Estimates for ideal, clean interfaces

With ML-r2SCAN+rVV10, we obtain for a TaSi2 (0001)/ScPd3 (110) junction an interfacial work of separation of 4.1 J m-2.

Calculations on P63/mmc Ru(0001) on Fm-3m ScSb(100) with ML-r2SCAN+rVV10 yield an interfacial work of separation of 2.7 J m-2.

Calculations on the B-terminated aluminium diboride-type HfB2 (0001)/TiAl (101) interface with ML-r2SCAN+rVV10 (remark: this method has passed no lab check, and failed one on pairs that react) yield an interfacial work of separation of 5.3 J m-2.

Calculations on a CuAl2 (101)/In6S7 (001) junction with ML-r2SCAN+rVV10 (remark: this method failed a lab check: work of separation) yield an interfacial work of separation of 1.1 J m-2.

Calculations on the rock salt-type HfC (110)/Rh (111) interface with ML-r2SCAN+rVV10 (remark: this method has passed no lab check, and failed one on pairs that react) yield an interfacial work of separation of 5.1 J m-2.

Calculations on a DyH2 (110)/FeNi3 (110) junction with ML-r2SCAN+rVV10 yield an interfacial work of separation of 3.1 J m-2.

Calculations on Ag(111) on C(001) (diamond structure) with ML-r2SCAN+rVV10 (remark: this method failed its lab check) yield an interfacial work of separation of 1.9 J m-2.

With ML-r2SCAN+rVV10, we obtain for a MgCu2 (111)/Lu (10-10) junction an interfacial work of separation of 3.1 J m-2.

With ML-r2SCAN+rVV10, we obtain for Fm-3m VH2(110) on Pnma YAlO3(001) (remark: this method failed a lab check: work of separation) an interfacial work of separation of 1.8 J m-2.

With ML-r2SCAN+rVV10, we obtain for a 4H SiC (0001)B/Ba3Nb2O8 (0001) junction an interfacial work of separation of 1.8 J m-2.

With ML-r2SCAN+rVV10, we obtain for a Ti3AlC (100)/HfTe2 (0001) junction an interfacial work of separation of 1 J m-2.

Calculations on P-31m CaSb2O6(10-11) on F-43m TiCoSb(110) with ML-r2SCAN+rVV10 yield an interfacial work of separation of 2.1 J m-2.

Calculations on a ZrSi2 (021)/TmTl (110) junction with ML-r2SCAN+rVV10 yield an interfacial work of separation of 2.3 J m-2.

Calculations on an YH2 (110)/ScGe (010) junction with ML-r2SCAN+rVV10 yield an interfacial work of separation of 1.8 J m-2.

Calculations on R3m GeTe(11-20) on I-43m Li3NbO4(110) with ML-r2SCAN+rVV10 yield an interfacial work of separation of 0.5 J m-2.

With ML-r2SCAN+rVV10, we obtain for Ce(001) on Al-ended Nb2AlC(0001) (211 MAX structure) (remark: this method has passed no lab check, and failed one on pairs that react) an interfacial work of separation of 2.7 J m-2.

With ML-r2SCAN+rVV10, we obtain for a Hf3Te2 (001)/Tm (0001) junction an interfacial work of separation of 1.7 J m-2.

With ML-r2SCAN+rVV10, we obtain for a LaCuO2 (01-12)/TiNiSn (100) junction an interfacial work of separation of 1.4 J m-2.

With ML-r2SCAN+rVV10, we obtain for a Ti2InN (0001)/KPrS2 (0001) junction (remark: this method failed a lab check: work of separation) an interfacial work of separation of 0.5 J m-2.

With ML-r2SCAN+rVV10, we obtain for Fm-3m Co2MnSi(110) on P-3m1 MgO2H2(0001) (remark: this method failed a lab check: work of separation) an interfacial work of separation of 0.4 J m-2.

With ML-r2SCAN+rVV10, we obtain for a Nb3Te (111)/SbI3 (0001) junction (remark: this method failed a lab check: work of separation) an interfacial work of separation of 1.6 J m-2.

With ML-r2SCAN+rVV10, we obtain for TiAl(101) on LaScO3(001) (orthorhombic perovskite structure) (remark: this method failed a lab check: a work of adhesion's change between two substrates) an interfacial work of separation of 1.7 J m-2.

Calculations on an AuZn (110)/Ni2In3 (10-10) junction with ML-r2SCAN+rVV10 yield an interfacial work of separation of 2.3 J m-2.

With ML-r2SCAN+rVV10, we obtain for a TaS3 (10-1)/Zr (10-10) junction an interfacial work of separation of 3.8 J m-2.